Machine-learning estimates, not calculations

R$\bar{3}$ CrI$_3$(0001) with an I4$_1$md NbP(101) overlayer
functional: ML-r²SCAN+rVV10
remark: this method failed a lab check: work of separation
work of separation (WoS): 0.51 J m⁻²

Pm$\bar{3}$m VIr$_3$(111) with a Fd$\bar{3}$m LaNi$_2$(111) overlayer
functional: ML-r²SCAN+rVV10
work of separation (WoS): 3.54 J m⁻²

Pm$\bar{3}$m SrTiO$_3$(110) with a Fm$\bar{3}$m HoTe(100) overlayer
functional: ML-r²SCAN+rVV10
remark: this method failed a lab check: work of separation
work of separation (WoS): 1.08 J m⁻²

Fd$\bar{3}$m SrPd$_2$(111) with a Fm$\bar{3}$m DyH$_2$(111) overlayer
functional: ML-r²SCAN+rVV10
work of separation (WoS): 1.6 J m⁻²

I$\bar{4}$2d CdSnAs$_2$(100) with a Cmcm SnSe(010) overlayer
functional: ML-r²SCAN+rVV10
work of separation (WoS): 0.27 J m⁻²

V(110) on Ta-ended TaB2(0001) (aluminium diboride structure)
functional: ML-r²SCAN+rVV10
remark: this method has passed no lab check, and failed one on pairs that react
interfacial cleavage energy: 5.51 J m⁻²

Pm$\bar{3}$m LaPb$_3$(100) with a Fm$\bar{3}$m Pt(111) overlayer
functional: ML-r²SCAN+rVV10
work of separation (WoS): 3.45 J m⁻²

P4$_2$/mnm SnO$_2$(101) with a Pm$\bar{3}$m CoAl(100) overlayer
functional: ML-r²SCAN+rVV10
remark: this method failed a lab check: work of separation
work of separation (WoS): 3.45 J m⁻²

Pm$\bar{3}$m Ba$_3$SnO(100) with an I4/mmm In(001) overlayer
functional: ML-r²SCAN+rVV10
work of separation (WoS): 1.39 J m⁻²

Cmcm Ca$_3$VN$_3$(100) with a P4/nmm WO$_3$(001) overlayer
functional: ML-r²SCAN+rVV10
work of separation (WoS): 1.33 J m⁻²

I4/mcm Hf$_2$Si(101) with a P6/mmm FeSn(20$\bar{2}$1) overlayer
functional: ML-r²SCAN+rVV10
work of separation (WoS): 3.03 J m⁻²

P$\bar{3}$1m Ta$_2$N(10$\bar{1}$0) with a P6$_3$/mmc Ru(10$\bar{1}$0) overlayer
functional: ML-r²SCAN+rVV10
work of separation (WoS): 4.86 J m⁻²

Fm-3m NiSi2(110) on Im-3m Cs(110)
functional: ML-r²SCAN+rVV10
work of separation (WoS): 0.93 J m⁻²

Fd$\bar{3}$m C(111) with an Im$\bar{3}$m Na(100) overlayer
functional: ML-r²SCAN+rVV10
remark: this method failed a lab check: work of separation
work of separation (WoS): 1.44 J m⁻²

I$\bar{4}$ Zr$_3$Te(100) with a Fm$\bar{3}$m Cu(100) overlayer
functional: ML-r²SCAN+rVV10
work of separation (WoS): 2.64 J m⁻²

P6/mmm HfB$_2$(10$\bar{1}$1) with a Pnma PtSi(100) overlayer
functional: ML-r²SCAN+rVV10
work of separation (WoS): 3.18 J m⁻²

Fddd Ag$_2$SeO$_4$(001) with a Pm$\bar{3}$m YB$_6$(111) overlayer
functional: ML-r²SCAN+rVV10
remark: this method failed a lab check: work of separation
work of separation (WoS): 1.68 J m⁻²

Fd$\bar{3}$m ZrW$_2$(100) with a P$\bar{6}$m2 WC(10$\bar{1}$1) overlayer
functional: ML-r²SCAN+rVV10
work of separation (WoS): 4.98 J m⁻²

I4/mmm La2BiO2(103) on Pm-3m LaZn(100)
functional: ML-r²SCAN+rVV10
work of separation (WoS): 1.46 J m⁻²

In(101) deposited on O-terminated delafossite-structured PtCoO$_2$(0001)
functional: ML-r²SCAN+rVV10
remark: this method has passed no lab check, and failed one on pairs that react
interfacial cleavage energy: 2.79 J m⁻²

Pmc2$_1$ AlInN$_2$(010) [wurtzite (10-10)] with an I4/mcm Mo$_5$Si$_3$(101) overlayer
functional: ML-r²SCAN+rVV10
remark: this method failed a lab check: work of separation
work of separation (WoS): 2.97 J m⁻²

P6/mmm TaB$_2$(10$\bar{1}$1) with an I4/mmm TaNi$_2$(001) overlayer
functional: ML-r²SCAN+rVV10
work of separation (WoS): 4.14 J m⁻²

Fm$\bar{3}$m Pd(111) with a Pm$\bar{3}$m LaSn$_3$(110) overlayer
functional: ML-r²SCAN+rVV10
work of separation (WoS): 2.96 J m⁻²

Pa-3 PdAs2(100) on P4/mbm Mo3B2(100)
functional: ML-r²SCAN+rVV10
work of separation (WoS): 3.09 J m⁻²

Pm$\bar{3}$m Ti$_3$AlN(111) with a P6$_3$/mmc Zr$_2$InN(0001) overlayer
functional: ML-r²SCAN+rVV10
work of separation (WoS): 4.37 J m⁻²

P2$_1$3 CoSi(110) with an I4/mcm Ta$_5$Si$_3$(110) overlayer
functional: ML-r²SCAN+rVV10
work of separation (WoS): 3.96 J m⁻²

Ag(001) deposited on anti-CdI2-structured Ta$_2$C(01$\bar{1}$1)
functional: ML-r²SCAN+rVV10
remark: this method has passed no lab check, and failed one on pairs that react
interfacial cleavage energy: 2.58 J m⁻²

R3m GeTe(11$\bar{2}$0) with a P$\bar{4}$m2 CdZnTe$_2$(001) [zincblende (100)] overlayer
functional: ML-r²SCAN+rVV10
work of separation (WoS): 0.39 J m⁻²

P$\bar{1}$ HfZrO$_4$(001) [baddeleyite (001)] with a Fd$\bar{3}$m HfMo$_2$(100) overlayer
functional: ML-r²SCAN+rVV10
remark: this method failed a lab check: work of separation
work of separation (WoS): 2.97 J m⁻²

Im-3m Nb(110) on Pnnm FeP2(101)
functional: ML-r²SCAN+rVV10
remark: this method failed a lab check: work of separation
work of separation (WoS): 4.94 J m⁻²

Fd-3m ZrMo2(100) on R-3m RbLaO2(10-14)
functional: ML-r²SCAN+rVV10
remark: this method failed a lab check: work of separation
work of separation (WoS): 1.46 J m⁻²

P6/mmm HfB$_2$(10$\bar{1}$1) with a P6$_3$/mmc Mg(0001) overlayer
functional: ML-r²SCAN+rVV10
work of separation (WoS): 2.23 J m⁻²